| Crystal | Symmetry | Case | Method | Remark | Result |
|---|---|---|---|---|---|
| KAgF2 | R-3m | - | ML-r2SCAN meta-GGA | - | static k value 6.26 |
| YZn on CdS(0001) | - | - | ML-r2SCAN meta-GGA | - | interface energy per unit area -2.30 J/m^2 |
| tetragonal MgTi2Se5 | P4/mmm, tetragonal | - | ML-r2SCAN meta-GGA | - | predicted E_gap 0.00 eV |
| Cu(001) on CaZrO3(001) | - | - | ML-r2SCAN+rVV10 with HSE06 band edges | - | Ec − EF at the interface 1.81 eV |
| trigonal PdGeTeO6 | P-31c, trigonal | (2-1-14) surface plane | ML-r2SCAN meta-GGA | - | ionization potential (IP) 6.61 eV |
| monoclinic In3GaAs4 | P2/m, monoclinic | neutral Ga vacancy defect, Ga-rich | ML-r2SCAN+rVV10 | - | energy of formation 3.18 eV |
| a-SiO2–GeO2 (74 mol% SiO2, 26 mol% GeO2) | - | - | ML-r2SCAN meta-GGA | a learned potential made the glass | εs 4.20 |
| two-layer VAgP2S6 | - | - | ML-r2SCAN+rVV10 | this method failed a lab check | energy per unit area required to separate the layers 0.249 J/m^2 |
| Zn12GeSi5O24 | P1 | (111) surface | ML-r2SCAN meta-GGA | - | ionization potential (IP) 6.71 eV |
| Al3SF7 | C2 | - | ML-r2SCAN meta-GGA | - | formation energy per atom -3.41 eV per atom |
| orthorhombic ZrTiBe2AgTe5 | Amm2, orthorhombic | - | ML-r2SCAN+rVV10 | - | formation energy per atom -0.56 eV per atom |
| two-layer ThNCl | - | - | ML-r2SCAN+rVV10 | this method failed a lab check | energy per unit area required to separate the layers 0.422 J/m^2 |
| MgZrIn2 | I4/mmm | - | ML-r2SCAN meta-GGA | - | r2SCAN plasma frequency 4.16 eV |
| AgInTe2(001) (I-42d) grown on Ag2SiS3(001) (P2_1/c), lattice match 2 | - | - | ML-r2SCAN+rVV10 with HSE06 band edges | - | valence band lineup (AgInTe2 measured from Ag2SiS3) 0.67 eV |
| rhombohedral Mg2RuCl6 | R-3, rhombohedral | (11-23) surface plane | ML-r2SCAN+rVV10 | - | ionization potential (IP) 5.81 eV |
| monoclinic Ba2NiPoO6 | C2/m, monoclinic | - | ML-r2SCAN+U | - | average electron effective mass 0.50 m_0 |